crystal, theory, interfacial energy σ [J m⁻²]
"YS/Si(111) Schottky contact, with segregated Sb", ML-r²SCAN, 0.49
Pd/3C-SiC(100) Schottky contact, ML-r²SCAN, -0.37
Zr2Cu/BP(001) Schottky contact, ML-r²SCAN, -0.02
"ZrNi2Si2/Si(100) Schottky contact, with segregated C", ML-r²SCAN, 1.37
Mo2C on N-terminated diamond(001), ML-r²SCAN, 3.71
PtGe2/β-Ga2O3(001) Schottky contact, ML-r²SCAN, 1.33
TaNi2/GaSb(110) Schottky contact, ML-r²SCAN, 0.83
ScSe on AlSb(001), ML-r²SCAN, 0.14
Nb3Ga/BAs(001) Schottky contact, ML-r²SCAN, 0.73
V2AlC/Ge(100) Schottky contact, ML-r²SCAN, 0.84
PtPb4/ZnSe(110) Schottky contact, ML-r²SCAN, 0.51
TiAl2/H-terminated diamond(111) Schottky contact, ML-r²SCAN, 0.78
Be/SiGe(100) Schottky contact, ML-r²SCAN, 1.65
ScPt3/AlGaN2(0001) Schottky contact, ML-r²SCAN, 1.20
Pd on AlN(10-10), ML-r²SCAN, 2.01
V3Si/N-terminated diamond(111) Schottky contact, ML-r²SCAN, 4.28
PtBi/InP(100) Schottky contact, ML-r²SCAN, 0.53
Sc/β-Ga2O3(001) Schottky contact, ML-r²SCAN, -6.56
"Nb3Sn/Si(110) Schottky contact, with segregated Ca", ML-r²SCAN, 0.17
HfPt3/GaSb(100) Schottky contact, ML-r²SCAN, 0.89
ZrCr2/InAlP2(001) Schottky contact, ML-r²SCAN, -0.45
TaNi2Ga/N-terminated diamond(111) Schottky contact, ML-r²SCAN, 4.64
ScP/GaAs(100) Schottky contact, ML-r²SCAN, 0.68
TiPt3/InAlAs2(001) Schottky contact, ML-r²SCAN, 0.67